Estimates for ideal, clean interfaces

Pm-3m HoMg(110) on P4/nmm SrTiN2(001) by surrogate r²SCAN+rVV10 (remark: this method failed a lab check: work of separation) => work of separation W_sep 1.3 J/m²
PdTe(0001)/YH₂(110) interface by surrogate r²SCAN+rVV10 => work of separation W_sep 2.41 J/m²
NbIr(110)/RaF₂(111) interface by surrogate r²SCAN+rVV10 (remark: this method failed a lab check: work of separation) => work of separation W_sep 1.16 J/m²
Imm2 Cu2GeTe3(010) on Pnma LaYO3(100) by surrogate r²SCAN+rVV10 (remark: this method failed a lab check: work of separation) => work of separation W_sep 0.95 J/m²
NiSi₃P₄(102)/GaAsO₄(011̄2) interface by surrogate r²SCAN+rVV10 => work of separation W_sep 1.34 J/m²
TaAs₂(101̄)/MgBr₂(0001) interface by surrogate r²SCAN+rVV10 (remark: this method failed a lab check: work of separation) => work of separation W_sep 0.21 J/m²
NbSi₂(101̄0)/HfTe₂(0001) interface by surrogate r²SCAN+rVV10 => work of separation W_sep 1.12 J/m²
ZrB₂(101̄1)/ZrCoBi(110) interface by surrogate r²SCAN+rVV10 (remark: this method failed a lab check: work of separation) => work of separation W_sep 2.86 J/m²
Pt₂Ge₃(201)/LaOF(100) interface by surrogate r²SCAN+rVV10 (remark: this method failed a lab check: work of separation) => work of separation W_sep 0.87 J/m²
Sr₄P₂O(001)/NaTmS₂(101̄4) interface by surrogate r²SCAN+rVV10 => work of separation W_sep 0.86 J/m²
SrNbO₃(010)/orthorhombic SrZrO₃(001) interface by surrogate r²SCAN+rVV10 (remark: this method failed a lab check: work of separation) => work of separation W_sep 1.5 J/m²
K₂Pt(111)/6H SiC(0001)A interface by surrogate r²SCAN+rVV10 => work of separation W_sep 1.76 J/m²
ThN(100)/Zr(101̄0) interface by surrogate r²SCAN+rVV10 => work of separation W_sep 2.59 J/m²
Nb₂Se(001)/TiSe(101̄0) interface by surrogate r²SCAN+rVV10 => work of separation W_sep 0.96 J/m²
rock salt-structured NaCl(110) with an Os(0001) overlayer by surrogate r²SCAN+rVV10 (remark: this method failed a lab check: a work of adhesion's change between two substrates) => work of separation W_sep 0.61 J/m²
MnO₂(100)/ZnCl₂(010) interface by surrogate r²SCAN+rVV10 => work of separation W_sep 0.69 J/m²
NiSi₂(110)/BaMoO₄(001) interface by surrogate r²SCAN+rVV10 (remark: this method failed a lab check: work of separation) => work of separation W_sep 0.47 J/m²
Fddd TiSi2(010) on P63/mmc La(0001) by surrogate r²SCAN+rVV10 => work of separation W_sep 2.61 J/m²
FePd(001)/PrPt₂(110) interface by surrogate r²SCAN+rVV10 => work of separation W_sep 3.63 J/m²
β-MoTe₂(001)/Ta₂B(211) interface by surrogate r²SCAN+rVV10 => work of separation W_sep 1.55 J/m²
tetragonal MoO₂(001)/NbIr(101) interface by surrogate r²SCAN+rVV10 => work of separation W_sep 3.23 J/m²
Mo(110)/BaS(100) interface by surrogate r²SCAN+rVV10 (remark: this method failed a lab check: work of separation) => work of separation W_sep 1.2 J/m²
Mo-ended rhombohedral MoB2-structured MoB₂(0001) with a La(001) overlayer by surrogate r²SCAN+rVV10 (remark: this method has passed no lab check, and failed one on pairs that react) => work of separation W_sep 2.76 J/m²
NaBr(110)/cubic CuI(110) interface by surrogate r²SCAN+rVV10 => work of separation W_sep 0.51 J/m²
I4/mcm W2B(101) on Pbam Y4C5(110) by surrogate r²SCAN+rVV10 => work of separation W_sep 3.14 J/m²
Cmcm ScGe(010) on Pnnm CuSe2(010) by surrogate r²SCAN+rVV10 => work of separation W_sep 1.78 J/m²
cubic NbN(100)/ZrGe₂(001) interface by surrogate r²SCAN+rVV10 => work of separation W_sep 1.91 J/m²
Re(101̄0)/Ag₂F(101̄0) interface by surrogate r²SCAN+rVV10 => work of separation W_sep 2.55 J/m²
I4/mmm TiH2(101) on I4/mcm Zr2Ni(101) by surrogate r²SCAN+rVV10 => work of separation W_sep 2.41 J/m²
Pm-3m ZrRu(110) on Fm-3m Cu(110) by surrogate r²SCAN+rVV10 => work of separation W_sep 3.47 J/m²
Ag(100)/Lu(101̄1) interface by surrogate r²SCAN+rVV10 => work of separation W_sep 2.71 J/m²
CoB(001)/FeAs₂(010) interface by surrogate r²SCAN+rVV10 (remark: this method failed a lab check: work of separation) => work of separation W_sep 2.71 J/m²